Crystal  Space group  Method  Resistivity scaling figure of merit ρλ for the best axis [×10⁻¹⁶ Ω m²]
Sr2RhGa3  R-3m  ML-r2SCAN meta-GGA  13.7
tetragonal Zn3Pt2Ir  P4/mmm  ML-r2SCAN meta-GGA  12.8
Mn3AuIr4  Pmmm  ML-r2SCAN meta-GGA  9.2
tetragonal Nb4HRh  P4/mmm  ML-r2SCAN meta-GGA  8.3
tetragonal Ni5Cr  I4122  ML-r2SCAN meta-GGA  9.4
tetragonal Pd5GdS  P4/mmm  ML-r2SCAN meta-GGA  19.1
ZrNbGeC  P-3m1  ML-r2SCAN meta-GGA  13.2
tetragonal PtMn7N2  P4/mmm  ML-r2SCAN meta-GGA  17.4
trigonal Ba6ClC  P-31m  ML-r2SCAN+rVV10  48.9
orthorhombic BeRhZr2  Pmc21  ML-r2SCAN meta-GGA  15.0
tetragonal Zn2La2Ca  P4/mbm  ML-r2SCAN meta-GGA  19.8
Ir2PdGa  I4/mmm  ML-r2SCAN meta-GGA  7.5
orthorhombic CoNbLa  Cmcm  ML-r2SCAN meta-GGA  11.3
orthorhombic Cu10SrBa  Pmmm  ML-r2SCAN meta-GGA  8.6
orthorhombic Sn8Mg3Ca3  Immm  ML-r2SCAN meta-GGA  17.1
orthorhombic BiPd3B  Cmmm  ML-r2SCAN meta-GGA  13.0
monoclinic Ta2YC2  C2/c  ML-r2SCAN meta-GGA  16.3
hexagonal Cd3SrBa2Ge2  P-6m2  ML-r2SCAN meta-GGA  55.5
Cu8As2P  Immm  ML-r2SCAN meta-GGA  12.5
Pt2Au3Zn4In  P-4m2  ML-r2SCAN meta-GGA  10.0
tetragonal In4CuPt3La2  P-4m2  ML-r2SCAN meta-GGA  11.0
hexagonal NbSnGe7Pd7  P6/mmm  ML-r2SCAN meta-GGA  15.0
orthorhombic InSr4Si3  Pmm2  ML-r2SCAN meta-GGA  27.5
tetragonal Fe2As (diiron arsenide)  P4/nmm  ML-r2SCAN meta-GGA  13.3
monoclinic Zn2Pt4Hf3  C2/m  ML-r2SCAN meta-GGA  13.7
rhombohedral Ga4Nb2Zr  R-3m  ML-r2SCAN meta-GGA  34.6
TaCuAg4  C2/m  ML-r2SCAN meta-GGA  10.8
Hf6Ti6NbSb4Pb  P-62m  ML-r2SCAN meta-GGA  23.2
tetragonal Eu5Si3  I4/mmm  ML-r2SCAN+rVV10  42.1
Y4BiPd2Se  P2/m  ML-r2SCAN+rVV10  19.4
trigonal Au4Mg3Y2  P-3m1  ML-r2SCAN meta-GGA  12.9
Zr2Pd9Ga  P4/mmm  ML-r2SCAN meta-GGA  26.9